These calculated values have been blurred a little, so none is exact

With approximate HSE06, we obtain for Ca at a site normally held by Hf in the first coordination shell of a single Ba atom replacing Hf in monoclinic HfO2 in P21/c an energy released by the reaction Ba_Hf(-2) + Ca_Hf(-2) → Ba_Hf–Ca_Hf(-4) of -0.49 eV.

Calculations on B occupying one C site and the F_C substitutional defect side by side in 4H-SiC in P63mc with approximate HSE06 yield a charge-neutral pair binding energy of 3.03 eV.